Estimates, from a fitted model

For each compound: ML-estimated static dielectric constant; ML-estimated θ_D [K]
RbH3SO5: 5.5 269
barium lanthanum aluminum oxide (BaLaAlO4): 18.9 408
strontium calcium manganese oxide (Sr0.8Ca0.2MnO3): 43.2 531
strontium calcium tantalum oxide (Sr3CaTa2O9): 25.8 428
B3Ca4PrS10 (Cm, #8): 11.2 324
CoCl (cobalt(I) chloride): 6.9 216
rubidium yttrium bromide (Rb3Y2Br9) (R-3c, #167): 7.6 142
Mo0.95Ge0.05Se2: 13.9 252
Pr2MnCoO6: 18.1 406
Bi2CaGe2Se12Y4: 24.6 224
LiO12Ta3Te2: 33.8 343
neodymium titanium lithium sulfide (NdTiLiS4): 26.4 325
barium niobium bismuth selenide (BaNb2Bi2Se9): 42.2 183
Ca2PrNbO6: 30.4 470
CdH2O5Te (P21/c, #14): 9.5 347
BaMn4O9 (P2/c): 16.3 422
Ba3In2O12Si3: 10.7 434
Li2TiNiO4 (Fm-3m): 15.9 653
O4Sb2Tm: 13.2 273
Hf3O10TeTi: 32.2 402
cesium rubidium iodide (Cs0.8Rb0.2I): 6.3 122
H2LuO5P: 8.4 424
cobalt platinum sulfide (Co2PtS4): 14.9 375
EuN2OTa: 58 424